# Machine-learning estimates

With ML-r2SCAN+rVV10, we obtain for Cu7P4 (space group Pnma) a formation energy of -0.05 eV per atom.
Calculations on TiAs2Se4 (space group I-4) with ML-DD-r2SCANH with spin-orbit coupling yield an estimated band gap of 1.03 eV.
Calculations on the LaScO3(010)/CuAu(101) interface with ML-r2SCAN+rVV10 with HSE06 band edges yield an electron barrier of 3.55 eV.
Calculations on MoPt2Si3 on ZnTe(001) with ML-r²SCAN yield an interface energy of 0.96 J/m².
Calculations on orthorhombic KO(010) on a cubic AlAs(110) substrate with ML-r2SCAN+rVV10 with HSE06 band edges yield a valence offset (film less substrate) of 0.62 eV.
Calculations on β-Al0.75In0.5Ga0.75O3/β-Al1.5Ga0.5O3 on β-Ga2O3(001) with an ML model of a dielectric-dependent hybrid + spin-orbit coupling (remark: this method failed a lab check) yield a hole barrier from the first layer into the second of 0.42 eV.
Calculations on the interchange of one Pd atom and one Zr atom in ZrPd3 (space group P63/mmc) (charge: 0) with ML-r²SCAN yield an energy to exchange two nearby atoms of 2.90 eV.
Calculations on V_Cu (q = 0) in Pd5Cu4Ag (space group P4/mmm) (Cu-rich) with ML-r²SCAN yield a formation energy of 1.19 eV.
Calculations on a dilute V solute in In (space group I4/mmm) with ML-r²SCAN yield a heat of solution from its element of 0.76 eV.
With ML-r²SCAN, we obtain for Ho2ScRuB8 (space group Cmmm) a shear modulus of 181 GPa.
Calculations on the PbF2(111)/K(110) interface with ML-r2SCAN+rVV10 (remark: this method failed a lab check) yield a work of separation of 0.55 J/m².
With ML-r²SCAN, we obtain for Ta3V10B18Ru3 (space group R-3m) a resistivity at 300 K of 27.7 μΩ cm.
Calculations on Ti5Mn4 (space group P-3m1) with ML-r²SCAN yield an estimated band gap of 0.00 eV.
With ML-r²SCAN, we obtain for a neutral Pd vacancy in Sc3Mg2Pd4 (space group P-3m1) (Pd-rich) a formation energy of 1.86 eV.
Calculations on the (110) surface plane of Ca15ZrSc5Ni12Ag (space group P4/mmm) with ML-r²SCAN yield a work function of 2.89 eV.
With ML-r2SCAN+rVV10, we obtain for FrSmSe2 (space group R-3m) (remark: 4f levels left out) an estimated band gap of 2.09 eV.
Calculations on rhombohedral ZnSnF6(01-12) on a trigonal CaZn2P2(10-11) substrate with ML-r2SCAN+rVV10 with HSE06 band edges yield a valence offset (film less substrate) of -6.13 eV.
Calculations on the (001) surface plane of ordered Nb0.75Ta0.25Si (space group Pm) with ML-r²SCAN yield a surface energy of 2.07 J/m².
With ML-HSE06, we obtain for Li2SnGeS5 (space group P4/mbm) an estimated band gap of 2.58 eV.
With ML-r²SCAN, we obtain for Pd5Au2Sb (space group I4/mmm) an estimated band gap of 0.00 eV.
With ML-r2SCAN+rVV10 with HSE06 band edges, we obtain for monolayer PtSe2 on Ag(111) (remark: this method failed a lab check) an electron barrier of 0.73 eV.
With ML-r²SCAN, we obtain for Sr3PtSi3 (space group C2/m) a plasma frequency of 2.64 eV.
Calculations on Zr66Cu34 amorphous alloy with ML-r²SCAN (remark: a learned potential made the glass) yield a formation energy of 0.00 eV/atom.
Calculations on the (100) surface plane of LuGaCl4 (space group Pnma) with ML-r2SCAN+rVV10 yield a surface energy of 0.17 J/m².